# Surrogate-model predictions for real and hypothetical materials (not first-principles results)

Within ML-HSE06, AlSiLaON glass (29.9 at.% Al, 7.4 at.% Si, 3.7 at.% La, 46.6 at.% O and 12.4 at.% N) (remark: a learned potential made the glass) is found to have a predicted band gap including tail states of 4.34 eV.

amorphous Ge17Al12Se49Te22 was studied in ML-r2SCAN+D3 (remark: a learned potential made the glass), where its predicted E_gap (excl. tail states) equals 1.38 eV.

amorphous Al39Si32Sr29 oxide was studied in ML-HSE06 (remark: a learned potential made the glass), where its predicted band gap including tail states equals 5.29 eV.

amorphous Si78Mg17Ta5 oxide was studied in ML-r2SCAN (remark: a learned potential made the glass), where its predicted band gap including tail states equals 4.19 eV.

SiYON glass (26.3 at.% Si, 11.3 at.% Y, 48 at.% O and 14.4 at.% N) was studied in ML-HSE06 (remark: a learned potential made the glass), where its predicted band gap including tail states equals 4.71 eV.

Within ML-r2SCAN, amorphous Al47Mg31Sb16Ti6 oxide (remark: a learned potential made the glass) is found to have a predicted band gap including tail states of 3.34 eV.

Se-Te-As glass (26 at.% Te and 17 at.% As, balance Se) was studied in ML-HSE06 (remark: a learned potential made the glass), where its predicted E_gap (excl. tail states) equals 1.68 eV.

magnesium aluminum titanium oxide glass (Al/(Mg+Al+Ti) = 0.43, Ti/(Mg+Al+Ti) = 0.09) was studied in ML-HSE06 (remark: a learned potential made the glass), where its predicted band gap including tail states equals 4.66 eV.